ML-r2SCAN meta-GGA gives Sr in Co at 450 K an intergranular segregation free energy of -2.00 eV.
ML-r2SCAN meta-GGA gives Cl-doped W at 700 K an intergranular segregation free energy of -2.80 eV.
ML-r2SCAN meta-GGA predicts that Al in Au at 550 K has an intergranular segregation free energy of -0.29 eV.
ML-r2SCAN meta-GGA predicts that I-doped Ru at 400 K has an intergranular segregation free energy of -1.48 eV.
ML-r2SCAN meta-GGA predicts that Sr-doped Rh at 600 K has an intergranular segregation free energy of -1.84 eV.
ML-r2SCAN meta-GGA gives Pb-doped Au at 550 K an intergranular segregation free energy of -0.48 eV.
ML-r2SCAN meta-GGA gives Cd-doped Au at 700 K an intergranular segregation free energy of -0.23 eV.
ML-r2SCAN meta-GGA predicts that B-doped Al at 900 K has an intergranular segregation free energy of -0.75 eV.
ML-r2SCAN meta-GGA predicts that Pt-doped W at 450 K has an intergranular segregation free energy of -1.76 eV.
ML-r2SCAN meta-GGA gives I-doped Cu at 850 K an intergranular segregation free energy of -1.26 eV.
ML-r2SCAN meta-GGA gives N-doped Pt at 600 K an intergranular segregation free energy of -0.37 eV.
ML-r2SCAN meta-GGA gives O-doped Au at 700 K an intergranular segregation free energy of -0.36 eV.
ML-r2SCAN meta-GGA gives Bi-doped Ag at 550 K an intergranular segregation free energy of -0.33 eV.
ML-r2SCAN meta-GGA predicts that Nb-doped Al at 550 K has an intergranular segregation free energy of -0.38 eV.
ML-r2SCAN meta-GGA predicts that Pt-doped Ti at 650 K has an intergranular segregation free energy of -0.42 eV.
ML-r2SCAN meta-GGA gives O-doped Pt at 500 K an intergranular segregation free energy of -0.55 eV.
ML-r2SCAN meta-GGA predicts that Zr-doped Ta at 550 K has an intergranular segregation free energy of -0.54 eV.
ML-r2SCAN meta-GGA gives Zn in Ag at 500 K an intergranular segregation free energy of -0.14 eV.
ML-r2SCAN meta-GGA predicts that Pt in W at 550 K has an intergranular segregation free energy of -1.75 eV.
ML-r2SCAN meta-GGA predicts that N-doped Al at 900 K has an intergranular segregation free energy of -0.31 eV.
ML-r2SCAN meta-GGA predicts that La-doped hcp-Co at 600 K has an intergranular segregation free energy of -1.81 eV.
ML-r2SCAN meta-GGA gives Cd in Au at 800 K an intergranular segregation free energy of -0.22 eV.
ML-r2SCAN meta-GGA gives Ba-doped hcp-Co at 450 K an intergranular segregation free energy of -2.07 eV.
ML-r2SCAN meta-GGA gives Li-doped Cu at 850 K an intergranular segregation free energy of -0.23 eV.